crystal	space group	functional	stiffness matrix element C44 [GPa]
hexagonal ErHf6Al2SnMo	P-62m	ML-r2SCAN	61
Cr4VNi5	P4/mmm	ML-r2SCAN	131